A fitted model's guesses for known or invented materials

RhCrCdO4 (#74)
functional: ML-r²SCAN+U
valence-band hole effective mass: 3.3 m_e

film of Re(0001) on diamond-structured C(111)
functional: ML-r²SCAN+rVV10 with HSE06 band edges
barrier height ΦBn: 4.06 eV

melt-quenched amorphous silicon-arsenic-antimony (35 at.% Si, 56 at.% As and 9 at.% Sb)
functional: an ML model of a learned potential
specific mass: 4.18 g/cm³

Hg2Mn9SeF22 (#227)
functional: ML-HSE06
predicted electronic band gap: 2.23 eV

Ti8MoSi2 (C2/m), neutral Si vacancy, Si-rich
functional: ML-r2SCAN
E_form: 3.74 eV

film of rhombohedral SrSn2As2(0001) on tetragonal Ca3BN3(110)
functional: ML-r²SCAN+rVV10 with HSE06 band edges
remark: this method failed a lab check
barrier height ΦBn: 0.61 eV

amorphous calcium-titanium-lanthanum (65 at.% Ca, 29 at.% Ti and 6 at.% La)
functional: ML-r2SCAN
remark: a learned potential made the glass
gravimetric density: 2.26 g/cm³

In2Ag2Se3S (#5), cadmium substituting for silver (CdAg)
functional: ML-DD-RSH-CAM
remark: further charges may be stable
trap level Et − Ev (0/−1): 1.88 eV

hafnium (#229), dilute Si impurity
functional: ML-r2SCAN
enthalpy of solution from the pure element: -0.58 eV

(011) SnIrBa4 surface (#53)
functional: ML-r2SCAN
workfunction: 2.16 eV

AuNi4Sc (#216), neutral nickel vacancy (VNi), nickel chemical potential at its upper limit
functional: ML-r2SCAN
E_form: 1.24 eV

cubic CdF2(110)/half-Heusler YPtSb(110) heterojunction
functional: ML-r²SCAN+rVV10 with HSE06 band edges
band offset VBM(CdF2) − VBM(YPtSb): -5.26 eV

In(101) on Al2O3(0001) (corundum structure)
functional: ML-r²SCAN+rVV10 with HSE06 band edges
barrier height ΦBn: 4.85 eV

Ba4GeSe2 (#122)
functional: ML-r²SCAN+rVV10
isotopically pure average lattice thermal conductivity at 300 K (r2SCAN, BTE): 1.13 W/m-K

melt-quenched amorphous Si32.8Al7.7O24.4N35.1
functional: ML-r²SCAN with HSE06's shift
remark: a learned potential made the glass; this method failed a lab check
predicted E_Tauc: 5.05 eV

(100) IrTa3Si5 surface (#5)
functional: ML-PBEsol
workfunction: 4.41 eV

(001) AlTlNa surface (#62)
functional: ML-r2SCAN
workfunction: 3.02 eV

Sb (R-3m), dilute In solute
functional: ML-r²SCAN+rVV10
enthalpy of solution from the pure element: 0.12 eV

film of orthorhombic Ag3Sn(100) on tetragonal BaTe2(101)
functional: ML-r²SCAN+rVV10 with HSE06 band edges
remark: this method failed a lab check
barrier height ΦBn: 0.82 eV

BaSiOSe2 (#19), vacancy-mediated barium self-diffusion, ion charge: 2, path: the easiest
functional: ML-r²SCAN on a learned potential's paths
migration energy ΔEm: 0.80 eV

junction between NaTaO3 and Ba0.5Pb0.5SnO3, coherently strained to (001)-oriented Y0.5Bi0.5ScO3
functional: an ML model of a dielectric-dependent hybrid + SOC
remark: this method failed a lab check
band offset CBM(Ba0.5Pb0.5SnO3) − CBM(NaTaO3): -0.70 eV

Be9Co3Sr2 (#63)
functional: ML-r2SCAN
remark: without LO-TO splitting
highest optical phonon frequency at Γ: 649 cm^-1

Pt2NiF8 (#12), vacancy-mediated fluorine self-diffusion, ion charge: -1, path: the easiest
functional: ML-HSE06 on a learned potential's paths
migration energy ΔEm: 0.67 eV

Cu3As2F12·12H2O (#2)
functional: ML-r²SCAN+U
formation energy: -1.41 eV per atom

amorphous Si66Zn31Ti3 oxide
functional: ML-r²SCAN+rVV10
remark: a learned potential made the glass
formation energy: -2.64 eV per atom

Mo2BiSc4Se3S3 (#11)
functional: ML-r2SCAN
formation energy: -1.47 eV per atom

iridium (#225), dilute Si impurity
functional: ML-r2SCAN
enthalpy of solution from the pure element: -0.43 eV

Zr8Co2Pd (C2/m), Pd and Co on each other's sites, charge: 0
functional: ML-r2SCAN
energy required to interchange two atoms on nearby lattice sites: 0.19 eV

Cu2BiSbS4 (#8)
functional: ML-r2SCAN
valence-band hole effective mass: 1.03 m_e

gallium(III) arsenide (#216), iron substituting for gallium (FeGa), at the allowed chemical potentials that minimize its formation energy
functional: ML-r²SCAN with HSE06 band edges
remark: further charges may be stable
formation energy for EF in the middle of the band gap: 0.92 eV

amorphous cobalt-tantalum-boron (62 at.% Co, 15 at.% Ta and 23 at.% B)
functional: ML-r2SCAN
remark: a learned potential made the glass
gravimetric density: 10.49 g/cm³

Zr2GaCuK2Ge6N12 (#7)
functional: ML-r2SCAN
formation energy: -0.54 eV per atom